Machine-learning estimates, not calculations

When the nearest-neighbour pair of a single Mg atom replacing Hf and P on the Hf sublattice in monoclinic HfO2 is calculated with surrogate HSE06 (remark: shallow levels aren't counted), the transition level above valence band (-3/-5) is 5.51 eV.
When the W_Zr-Cu_i pair in monoclinic ZrO2 is calculated with ML-HSE06 (remark: shallow levels aren't counted), the location of ε(-1/-2) above the valence band edge is 4.91 eV.
When the C_Ga-W_Ga complex in wurtzite GaN (P63mc) is calculated with ML-estimated HSE06, the binding energy (Fermi level at the conduction band's bottom) is 1.04 eV.
When F on O's site next to interstitial Mn in alpha-Al2O3 is calculated with surrogate HSE06, the stabilization energy of the pair in F_O(+1) + Mn_i(+3) → F_O–Mn_i(+4) is -1.07 eV.